Estimated by a model fitted to DFT

ML-predicted HSE06 run on monoclinic HfO2 (space group P21/c, no. 14), Cu–B complex (Cu_i–B_Hf) (remark: shallow levels aren't counted) finished: transition level below conduction band (+1/0) = 2.88 eV